Estimated by a model fitted to DFT

YH2(111) [Fm-3m] on V3Si(111) [Pm-3n] | surrogate r2SCAN+rVV10 | work per unit area to separate the interface into two free surfaces 2.79 J/m2
TaP(001) [I4_1md] on Co(111) [Fm-3m] | surrogate r2SCAN+rVV10 | work per unit area to separate the interface into two free surfaces 4.46 J/m2
Rh(111)/TiSi2(001) (C49 type) interface | surrogate r2SCAN+rVV10 (remark: this method has passed no lab check, and failed one on pairs that react) | reversible work per unit area to separate the interface into two free surfaces 4.92 J/m2
Cmcm TaB(111) on Pc Ag2ZnSiO4(010) | surrogate r2SCAN+rVV10 (remark: this method failed a lab check: work of separation) | work per unit area to separate the interface into two free surfaces 2.75 J/m2
Mo5Si3(110) [I4/mcm] on Ni3C(01-12) [R-3c] | surrogate r2SCAN+rVV10 | work per unit area to separate the interface into two free surfaces 4.82 J/m2
Pbam Y4C5(100) on Pm-3m HfIr3(110) | surrogate r2SCAN+rVV10 | work per unit area to separate the interface into two free surfaces 3.28 J/m2
YNiBi(110) [F-43m] on CuScS2(11-20) [P3m1] | surrogate r2SCAN+rVV10 | work per unit area to separate the interface into two free surfaces 1.56 J/m2
Ni3C(01-12) [R-3c] on Mo5Si3(110) [I4/mcm] | surrogate r2SCAN+rVV10 | work per unit area to separate the interface into two free surfaces 4.78 J/m2
TaAs(101) [I4_1md] on FeSe2(010) [Pnnm] | surrogate r2SCAN+rVV10 (remark: this method failed a lab check: work of separation) | work per unit area to separate the interface into two free surfaces 1.72 J/m2
PdGe(011) [Pnma] on MgO(100) [Fm-3m] | surrogate r2SCAN+rVV10 (remark: this method failed a lab check: work of separation) | work per unit area to separate the interface into two free surfaces 0.56 J/m2
TaP(001) [I4_1md] on SrO(100) [Fm-3m] | surrogate r2SCAN+rVV10 (remark: this method failed a lab check: work of separation) | work per unit area to separate the interface into two free surfaces 1.46 J/m2
TiGa3(101) [I4/mmm] on Nb2Se(100) [C2/m] | surrogate r2SCAN+rVV10 | work per unit area to separate the interface into two free surfaces 1.98 J/m2
NbB2(10-11) [P6/mmm] on ThTe(110) [Pm-3m] | surrogate r2SCAN+rVV10 | work per unit area to separate the interface into two free surfaces 2.11 J/m2
I4/mmm TiAl3(112) on P2/c Lu2WO6(100) | surrogate r2SCAN+rVV10 (remark: this method failed a lab check: work of separation) | work per unit area to separate the interface into two free surfaces 1.41 J/m2
SrRuO3(010) [Pnma] on ScS(100) [Fm-3m] | surrogate r2SCAN+rVV10 | work per unit area to separate the interface into two free surfaces 3.12 J/m2
Ir2P(111) [Fm-3m] on KBr(100) [Fm-3m] | surrogate r2SCAN+rVV10 (remark: this method failed a lab check: work of separation) | work per unit area to separate the interface into two free surfaces 0.44 J/m2
Tm2O3(110) [Ia-3] on WSe2(0001) [P6_3/mmc] | surrogate r2SCAN+rVV10 | work per unit area to separate the interface into two free surfaces 0.43 J/m2
TiB2(0001) [P6/mmm] on Ir3Si(101) [I4/mcm] | surrogate r2SCAN+rVV10 | work per unit area to separate the interface into two free surfaces 6.6 J/m2
Pd(111)/ζ-Fe2N-structured W2C(111) interface | surrogate r2SCAN+rVV10 (remark: this method has passed no lab check, and failed one on pairs that react) | reversible work per unit area to separate the interface into two free surfaces 4.03 J/m2
IrSi(101) [Pnma] on Cu3Sn(100) [Pmmn] | surrogate r2SCAN+rVV10 | work per unit area to separate the interface into two free surfaces 2.48 J/m2
CaZn2As2(0001) [P-3m1] on RbBr(100) [Fm-3m] | surrogate r2SCAN+rVV10 | work per unit area to separate the interface into two free surfaces 0.36 J/m2
P213 RuGe(100) on Pm-3m Ca3SnO(100) | surrogate r2SCAN+rVV10 | work per unit area to separate the interface into two free surfaces 1.54 J/m2
I4/mcm Mo2B(101) on Pm-3m ZrRh3(100) | surrogate r2SCAN+rVV10 | work per unit area to separate the interface into two free surfaces 5.44 J/m2
Pm-3m TbMg(110) on Im-3m Cs(110) | surrogate r2SCAN+rVV10 | work per unit area to separate the interface into two free surfaces 0.37 J/m2
LaNbO4(22-1) [C2/c] on Ga2Te5(100) [I4/m] | surrogate r2SCAN+rVV10 | work per unit area to separate the interface into two free surfaces 0.59 J/m2
La2O3(0001) [P-3m1] on SrY2O4(100) [Pnma] | surrogate r2SCAN+rVV10 | work per unit area to separate the interface into two free surfaces 1.07 J/m2
Pnma IrSi(011) on Pnma PdGe(011) | surrogate r2SCAN+rVV10 | work per unit area to separate the interface into two free surfaces 3.08 J/m2
CoGe2(111) [Cmce] on Hf(10-11) [P6_3/mmc] | surrogate r2SCAN+rVV10 | work per unit area to separate the interface into two free surfaces 3.77 J/m2
I4/mmm TiAl3(112) on I-42m Cu2ZnGeS4(001) | surrogate r2SCAN+rVV10 (remark: this method failed a lab check: work of separation) | work per unit area to separate the interface into two free surfaces 1.48 J/m2
HgIn(01-12) [R-3m] on YScO3(110) [Pnma] | surrogate r2SCAN+rVV10 (remark: this method failed a lab check: work of separation) | work per unit area to separate the interface into two free surfaces 0.88 J/m2
CuZn(110)/Sn-terminated orthorhombic perovskite-structured SrSnO3(010) interface | surrogate r2SCAN+rVV10 (remark: this method failed a lab check: a work of adhesion's change between two substrates) | reversible work per unit area to separate the interface into two free surfaces 1.56 J/m2
Pbcn Mo2C(101) on Fm-3m Rb2PtCl6(111) | surrogate r2SCAN+rVV10 (remark: this method failed a lab check: work of separation) | work per unit area to separate the interface into two free surfaces 1.44 J/m2